Machine-learning estimates, not calculations

trigonal Ta2N(11-2-1) grown on rhombohedral LaAlO3(0001) / ML-r2SCAN+rVV10 (remark: this method failed a lab check: work of separation) / work of separation 1.42 J/m²
tetragonal CaO2(001) grown on tetragonal GeO2(100) / ML-r2SCAN+rVV10 / work of separation 0.44 J/m²
I41/amd BaCu2O2(001) on I-42d CdGeAs2(100) / ML-r2SCAN+rVV10 / work of separation 1.32 J/m²
orthorhombic NiSi(011) grown on rhombohedral RbLaO2(0001) / ML-r2SCAN+rVV10 (remark: this method failed a lab check: work of separation) / work of separation 0.48 J/m²
orthorhombic HfSi2(010) grown on cubic LaNi2(111) / ML-r2SCAN+rVV10 / work of separation 3.19 J/m²
orthorhombic CuTe(001) grown on cubic Ti2C(110) / ML-r2SCAN+rVV10 / work of separation 2.41 J/m²
hexagonal Hf(0001) grown on orthorhombic TiGe2(111) / ML-r2SCAN+rVV10 / work of separation 3.45 J/m²
Nb(110) on a Cu2O(111) substrate / ML-r2SCAN+rVV10 (remark: this method failed a lab check: a work of adhesion's change between two substrates) / work of separation 3.17 J/m²
cubic ThN(100) grown on orthorhombic NdBO3(100) / ML-r2SCAN+rVV10 (remark: this method failed a lab check: work of separation) / work of separation 1.68 J/m²
cubic Nb(100) grown on tetragonal Nb4O5(101) / ML-r2SCAN+rVV10 / work of separation 3.15 J/m²
I41/a BaWO4(001) on P-43m Cu3VSe4(100) / ML-r2SCAN+rVV10 / work of separation 0.64 J/m²
cubic Ni(100) grown on tetragonal RuO2(110) / ML-r2SCAN+rVV10 / work of separation 2.62 J/m²